Predictions of a model fitted to DFT for known or invented materials (not simulated directly)

| Formula | Space group | System | Theory | Remark | Result |
|---|---|---|---|---|---|
| melt-quenched amorphous 64.5SnO2–28ZnO–7.5P2O5 (mol%) | - | - | ML-r2SCAN+rVV10 | a learned potential made the glass | mass density 5.78 g/cm3 |
| Sc3InSe6 | R3 | - | ML-r²SCAN | - | m_h* 0.69 mₑ |
| interface of MgSe with AlSb on a (110) InP substrate | - | - | ML-HSE06 + SOC | this method failed a lab check | E_c(AlSb) - E_c(MgSe) 0.03 eV |
| Ag(111) on Y2O3(110) (bixbyite structure) | - | - | ML-r2SCAN+rVV10 | this method failed a lab check | ideal work of separation (W_sep) 0.88 J m-2 |
| La3InIr4Pd4 | P-3 | - | ML-r²SCAN | - | heat of formation -0.63 eV per atom |
| Li4Zn(NbO4)2 | P3_112 | - | ML-r²SCAN | - | shear modulus μ 59 GPa |
| MnNbGe2 | Amm2 | - | ML-r²SCAN | - | predicted band gap 0.00 eV |
| body-centered cubic niobium metal | - | isolated Al solute atom | ML-r²SCAN | - | solution energy referenced to the solute's elemental chemical potential -0.75 eV |
| interface of Ga0.5625In0.4375Sb with In0.3125Al0.4375Ga0.25As on a (001) GaSb substrate | - | - | ML-HSE06 + SOC | this method failed a lab check | E_v(In0.4375Ga0.5625Sb) - E_v(In0.3125Al0.4375Ga0.25As) 0.72 eV |
| YScAlSbMo2O12 | Pna2_1 | Mo-on-Sc antisite, in the growth that favours it most | ML-r2SCAN with HSE06 band edges | further charges may be stable | defect formation energy E^f for a mid-gap Fermi level 0.13 eV |
| Ti3C2Cl2/GaTe monolayer junction | - | - | ML-r2SCAN+rVV10 with HSE06 band edges | this method failed a lab check | φ_Bn 1.04 eV |
| W(110) on Ti2N(110) (anti-rutile structure) | - | - | ML-r2SCAN+rVV10 | this method failed a lab check | ideal work of separation (W_sep) 3.90 J m-2 |
| CaCo2O4 | Pna2_1 | - | ML-r²SCAN | - | static dielectric constant ε_0 12.7 |
| melt-quenched amorphous As31Si16S53 | - | - | ML-HSE | a learned potential made the glass | predicted E_g excluding tail states 2.82 eV |
| chromium(VI) oxide | Ama2 | As-for-Cr substitution | ML-HSE | further charges may be stable | transition level ε(+1/0) measured from the VBM 1.64 eV |
| scandium in copper at 600 K | - | - | ML-r²SCAN | - | free energy of grain boundary segregation -0.82 eV |
| Fr4CaSc2B2F18 | P6_3/mmc | at 300 K | ML-r²SCAN | - | isotopically pure lattice thermal conductivity 0.75 W/mK |
| V (110)/LaInO3 (010) stack | - | - | ML-r2SCAN+rVV10 | this method failed a lab check | ideal work of separation (W_sep) 3.89 J m-2 |
| bismuth in silver at 600 K | - | - | ML-r²SCAN | - | free energy of grain boundary segregation -0.33 eV |
| Yb2(CN2)3 | R-3c | Ge on N's site | ML-HSE | further charges may be stable | transition level ε(0/-1) measured from the VBM 2.33 eV |
| Na6Be3Zn4Ge3S18 | I-4 | at 300 K | ML-r²SCAN | - | isotopically pure lattice thermal conductivity 0.99 W/mK |
| Ca2LaBiO6 | Fm-3m | (110) surface, from the bulk band edges | ML-r²SCAN | - | IP 5.77 eV |
| CsGa2SbAs | I4mm | - | ML-r²SCAN | - | bulk modulus B 30.0 GPa |
| BSrOxNy glass (B:Sr = 70:30, O:N = 72:28) | - | - | ML-r2SCAN+rVV10 | a learned potential made the glass | modulus of elasticity 54 GPa |
| silver hexafluoroarsenate(V) | R-3 | (10-11)-oriented surface, from the bulk band edges | ML-HSE | - | IP 9.00 eV |
| ZrSc5W2N8 | Pnma | (100) surface | ML-r²SCAN | - | surface energy 2.04 J m-2 |
| NaInS2 | Pna2_1 | Ca-for-Na substitution | ML-r2SCAN with HSE06 band edges | further charges may be stable | transition level ε(+1/0) measured from the VBM 2.95 eV |
| interface of Ga0.75In0.25N with Mg0.125Cd0.1875Zn0.6875O on a (0001) Cd0.125Zn0.875O substrate | - | - | ML-HSE06 + SOC | this method failed a lab check | E_c(Mg0.125Cd0.1875Zn0.6875O) - E_c(In0.25Ga0.75N) 0.03 eV |
| Ti4SiC3 MAX phase | - | - | ML-r²SCAN | - | shear modulus μ 162 GPa |
| SrMgSbF | P4/nmm | C-for-Sb substitution, in the growth that favours it most | ML-r2SCAN with HSE06 band edges | further charges may be stable | defect formation energy E^f for a mid-gap Fermi level 2.12 eV |
| CrCo2 | Cmcm | Co migration by the vacancy mechanism, path: the easiest | ML-r2SCAN on a learned potential's paths | - | migration barrier 1.10 eV |
| zirconium | P6_3/mmc | isolated Ru solute atom | ML-r²SCAN | - | solution energy referenced to the solute's elemental chemical potential 0.43 eV |